Crystal & Space group & Case & Theory & Remark & Result \\
\hline
junction between SrHfO3 and CaSnO3, strained to KTa0.25Sb0.75O3 (001) & - & - & an ML model of a dielectric-dependent hybrid with spin–orbit coupling & this method failed a lab check & hole barrier from the first layer into the second 0.38 eV \\
Ba9Sn10Pd6Au41 & Fm-3m & - & ML-r2SCAN & - & bulk modulus 89 GPa \\
Mg2V2O7 & P21/c & Mg on V's site, in the growth that favours it most & ML-r2SCAN with HSE06 band edges & further charges may be stable & formation energy with Fermi level in mid gap 4.30 eV \\
Au (001) in contact with Y2SiO5 (−111) (X2 oxyorthosilicate structure) & - & - & ML-r2SCAN+rVV10 & this method failed a lab check & work of separation 0.89 J/m² \\
amorphous silicon titanium oxide (Ti/(Si+Ti) = 0.28) & - & - & ML-r2SCAN+rVV10 & a learned potential made the glass & Young's modulus 63 GPa \\
(001)-oriented BSi surface & P4/nmm & - & ML-RPBE & - & adsorption energy of H by RPBE -0.33 eV \\
sodium thioantimonate & Pmn21 & V_Na migration, ion charge: 1, path: the easiest & ML-r2SCAN on a learned potential's paths & - & migration barrier 0.29 eV \\
ZrZn2 on top of ZnTe (001) & - & - & ML-r2SCAN & - & interface energy 0.50 J/m² \\
(001)-oriented NaBiTe2 surface & I41/amd & - & ML-r2SCAN+rVV10 & - & ionization energy 4.94 eV \\
TaN (10-10) [P-62m] contact on SrMg2Sb2 (10-11), coincidence cell 2 & - & - & ML-r2SCAN+rVV10 with HSE06 band edges & this method failed a lab check & electron barrier 0.49 eV \\
Sr9Sb4S15 & R3m & - & ML-r2SCAN+rVV10 & without LO-TO splitting & top optical phonon 334 cm-1 \\
Y6Sc2N & Fm-3m & - & ML-r2SCAN+rVV10 & - & predicted band gap 0.00 eV \\
amorphous Si54Al39V7 oxide & - & - & ML-r2SCAN & a learned potential made the glass & formation energy -2.96 eV/atom \\
TiZn2Sn2GeRh2 & Amm2 & - & ML-r2SCAN & - & predicted band gap 0.00 eV \\
PbCoGeO4 & P21 & - & ML-r2SCAN+U & - & shear modulus 23.8 GPa \\
Cs3K3MnInO6 & P21/c & (100) surface, from the bulk band edges & ML-HSE06 & - & ionization energy 2.59 eV \\